| Formula | Space group | Case | Method | Remark | Result |
|---|---|---|---|---|---|
| Ti3B4 (001) on La2O2Te (101) | - | - | ML-r2SCAN+rVV10 | this method failed a lab check | W_sep 1.13 J m-2 |
| LaOs2–GaN (0001) interface | - | - | ML-r2SCAN with HSE06 band edges | this method failed a lab check | Schottky barrier to the conduction band 0.33 eV |
| CuCl (100) on Ba2TiO4 (10-1) | - | - | ML-r2SCAN+rVV10 | this method failed a lab check | W_sep 0.95 J m-2 |
| LaCu2 (10-11) deposited on InI (010) | - | - | ML-r2SCAN+rVV10 with HSE06 band edges | this method failed a lab check | Schottky barrier to the conduction band 0.37 eV |
| Rb3U2NpS6 | C2/m | (40-1) surface | ML-RPBE | - | E_ads of HCOO (RPBE) -2.16 eV |
| orthorhombic ZnTi3O | #63 | - | ML-DFT (PBEsol) | - | resistivity ρ at 300 K 43.5 μΩ cm |
| trigonal Ta2CdRa3O9 | #164 | - | ML-r2SCAN meta-GGA | - | effective mass of a hole (m*h) 1.79 m₀ |
| Rh(B) alloy at 450 K | - | - | ML-r2SCAN meta-GGA | - | grain boundary segregation free energy -1.22 eV |
| Zr2Ti2Cu2Sb | Pnnm | - | ML-r2SCAN meta-GGA | - | enthalpy of formation -0.36 eV/atom |
| KNiF3 (100) on tetragonal PbTiO3 (100) | - | - | ML-r2SCAN+rVV10 | this method failed a lab check | W_sep 2.06 J m-2 |
| amorphous Ga7Te74S19 | - | - | ML-r2SCAN+rVV10 | a learned potential made the glass | Young's modulus 20.1 GPa |
| cubic GeV4Te8 | #216 | - | ML-r2SCAN meta-GGA | - | orientation-averaged linear expansion coefficient α(300 K) 13.2 ppm/K |
| Y4HfO8 | Cmc21 | - | ML-PBE0 | - | ion-clamped dielectric constant 3.52 |
| Ni8IrPt2 | P-1 | Pt and Ir on each other's sites, charge: 0 | ML-r2SCAN meta-GGA | - | energy cost of swapping two nearby atoms -0.24 eV |
| amorphous 32.6Al2O3·55.1SiO2·12.3Y2O3 | - | - | ML-r2SCAN meta-GGA | a learned potential made the glass | predicted band gap including tail states 4.52 eV |
| Fe3Al (110) deposited on cubic LaAlO3 (110) | - | - | ML-r2SCAN+rVV10 with HSE06 band edges | this method failed a lab check | Schottky barrier to the conduction band 0.84 eV |
| orthorhombic TaB(112) | #63 | - | ML-r2SCAN meta-GGA | - | workfunction 3.95 eV |
| orthorhombic Ac3InZnO7(010) | #67 | from the bulk band edges | ML-HSE06 hybrid DFT | - | ionisation energy 5.86 eV |
| Ca (100) deposited on rhombohedral LaAlO3 (10-14) | - | - | ML-r2SCAN+rVV10 with HSE06 band edges | this method failed a lab check | Schottky barrier to the conduction band 0.69 eV |
| Na3MnPb3O7 | P42/mnm | at 300 K | ML-r2SCAN meta-GGA | - | lattice contribution to thermal conductivity in the isotopically pure limit 1.83 W/m·K |
| Gd–AlGaN2 (10-10) interface | - | - | ML-r2SCAN meta-GGA | - | interface energy -2.09 J m-2 |
| Mo3Sn on amorphous ZrO2 | - | - | ML-r2SCAN meta-GGA | a learned potential made the glass | work of separation W_sep without relaxation 1.05 J m-2 |
| Ni3Se2 (10-11) on FeSb (110) [F-43m] | - | - | ML-r2SCAN+rVV10 | this method failed a lab check | W_sep 1.06 J m-2 |
| monoclinic NbLaO4(11-1) | #15 | from the bulk band edges | ML-r2SCAN meta-GGA | - | ionisation energy 5.50 eV |
| amorphous Ge26As47Se27 | - | - | ML-r2SCAN+D3 | a learned potential made the glass | per-atom formation energy -0.01 eV/atom |
| interface of In0.25Ga0.75As0.6875Sb0.3125 with In0.6875Al0.3125As0.75Sb0.25, strained to InP (001) | - | - | ML-HSE06 with spin–orbit coupling | this method failed a lab check | valence band offset Ev(In0.25Ga0.75As0.6875Sb0.3125) − Ev(In0.6875Al0.3125As0.75Sb0.25) 0.07 eV |
| monoclinic W9Sn3C2N4 | #8 | - | ML-r2SCAN meta-GGA | - | modulus of elasticity in shear 105 GPa |
| tetragonal CdZr(101) | #123 | - | ML-BEEF-vdW, on RPBE's structures | - | BEEF-vdW-computed energy of adsorption for COOH -1.98 eV |
| triclinic Ti4Hf3CeO16 | #2 | - | ML-r2SCAN meta-GGA | - | enthalpy of formation -3.54 eV/atom |
| hexagonal MgSc2B6(0001) | #191 | - | ML-RPBE | - | RPBE adsorption energy of N -1.01 eV |
| Fe3Al2Si4 (010) on NiTiO3 (0001) | - | - | ML-r2SCAN+rVV10 | this method failed a lab check | W_sep 2.53 J m-2 |
| TiSi2–InGaAs2 (001) interface | - | - | ML-r2SCAN meta-GGA | - | interface energy 0.92 J m-2 |